Rough figures, taken from calculations and perturbed at random.

In the approximate HSE06 description of a defect pair of a C substitutional on B and a C substitutional on B in cubic boron nitride (remark: some electrons of C_B–C_B(-4) may be the host's own; C_B–C_B(-4) may not be converged), the E_bind (n-type limit, EF = Ec, energy released on pairing) is 1.44 eV.
Checked the approximate r2SCAN E(Ge site, 2nd atomic layer of Ge) − E(main interface site) for Bi in place of Ge at the interface of GaAs on Ge(001) (1.55×10¹⁴ per cm²) and got 0.1 eV.
For reference, the approximate r2SCAN lowest calculated energy vs. the NN pair (charge 0, separation 3.64 Å) for C on N's site next to Ti on Al's site in wurtzite AlN (P63mc) is 0.7 eV.
[approximate HSE06] The (2+/0) charge transition level below the CBM for Al on Si's site next to Si on N's site in β-Si3N4 (P63/m) is 3.74 eV.
Question: For a defect pair of the O vacancy and a Mg substitutional on Hf in ferroelectric orthorhombic hafnium oxide, what is the (2-/4-) charge transition level above the VBM in approximate PBE0? Answer: 6.23 eV.
System: a MoTe2/ZnPS3 heterobilayer (remark: this method failed a lab check: barrier for holes); functional: approximate r2SCAN+rVV10 with HSE06 band edges; valence band lineup (bottom layer measured from the top layer): -1.63 eV.
Applied to a titanium–oxygen divacancy in antiferrodistortive strontium titanate (remark: sensitive to the host's soft mode; the perfect host can distort, which the reference lacks; the host may rearrange around v_O–v_Ti(0); the host may rearrange around v_Ti(0); v_Ti can rearrange into a lower defect), approximate HSE06 gives the E_bind (neutral pair from neutral constituents, energy released on pairing) as about 5.17 eV.
For reference, the approximate r2SCAN with HSE06 band edges φBn for the Rh2P/ZnO(0001) interface (remark: this method failed its lab check) is about -0.93 eV.
The approximate r2SCAN with HSE06 band edges prediction for the φBp of the VPd2/SiGe(110) interface (remark: this method failed its lab check) is -0.2 eV.
Our approximate HSE06 + spin-orbit coupling estimate of the valence band lineup (first layer measured from the second layer) for In0.8125Al0.1875As0.5P0.5/Ga0.0625In0.9375P on InP(001) is 0.08 eV.
The approximate r2SCAN (VASP, relaxed, force limit: 0.01, spin orbit: False) value of the electron SBH shift for Sn substituting for Ge in plane 4 (site 5, 1 Ge and 3 Si neighbors) at the a-Ti0.50(Si,Ge)0.50/Si0.5Ge0.5 interface, wide sample 3 is about 0.00 eV.
Method: approximate r2SCAN; property: metastable acceptor ionization energy (0/-); structure: a N substitutional on O in anatase (titanium dioxide); value: 1.03 eV.
For a system consisting of the cubic InP(111)B/InSe(0001) (P63/mmc) interface, the approximate r2SCAN+rVV10 with HSE06 band edges conduction band lineup (film measured from the substrate) is about 1.14 eV.
The value we adopt for the approximate r2SCAN+rVV10 with HSE06 band edges conduction band lineup (film measured from the substrate) of the cubic HfO2(110)/cubic InP(110) interface is about 1.23 eV.
For Hf_i diffusion in hexagonal beryllium oxide (P63mc, wurtzite, charge state +4), the upper bound on the 3D migration barrier at the approximate r2SCAN level of theory is 2.32 eV.
For the lowest calculated energy vs. the NN pair (charge -1, separation 4.36 Å) of a defect pair of a Ga substitutional on Si and a C antisite on the Si site in 4H-silicon carbide, approximate r2SCAN yields about -0.05 eV.
For W-doped Ti at 650 K, we find the approximate r2SCAN segregation energy at the most favourable site to be -0.41 eV.
Result for a defect pair of an Al substitutional on Ge and an Al substitutional on Ge in alpha-quartz germanium dioxide (remark: the host may rearrange around Al_Ge–Al_Ge(0)), approximate HSE06 level, E_bind (neutral pair from neutral constituents, energy released on pairing): 0.77 eV.
